Values estimated by a neural network (not first-principles results).

1. Pd2SnS12 (P-1): ML-r²SCAN+rVV10 estimated band gap 1.11 eV
2. Cs1 Rb5 Te3 (Pnma, orthorhombic): ML-r²SCAN+rVV10 (remark: without LO-TO splitting) highest optical phonon frequency at Γ 130 cm^-1
3. Bi on amorphous SiO2: ML-r2SCAN (remark: a learned potential made the glass) rigid work of separation 0.04 J m⁻²
4. Bi2 Li3 Pu1 S6 (C2/m, monoclinic), (10-1) facet: ML-r²SCAN+rVV10 ionization potential 4.44 eV
5. Bi2 Ca1 N2 O9 (Cmc2_1, orthorhombic), (110) facet, from the bulk band edges: ML-r2SCAN ionization potential 7.01 eV
6. SiGe (Ge fraction 0.21875)/AlGaAs (Al fraction 0.375) heterostructure, pseudomorphic on Si0.875Ge0.125(001): ML-HSE06+SOC (remark: this method failed a lab check) conduction band offset ΔE_c (positive if lower in Si0.78125Ge0.21875) 0.38 eV
7. Cr6 Ga4 Nb3 S6 Te12 (R32, rhombohedral): ML-HSE06 estimated band gap 0.21 eV
8. Mg2 N4 Sc1 Ta1 (Pc, monoclinic): ML-r2SCAN ε_s 12.4
9. Sr3BN3 (P63/mmc): ML-r²SCANh estimated band gap 1.75 eV
10. amorphous La0.51Si0.38Ta0.11O0.92N0.59: an ML model of a learned potential density ρ 5.53 g/cm^3
11. La12Co5S (C2/m): ML-r²SCAN+rVV10 estimated band gap 0.00 eV
12. Cu2Si (Cm), Si migration by the interstitial mechanism, path: the easiest: ML-r²SCAN on a learned potential's paths activation barrier for hopping 0.35 eV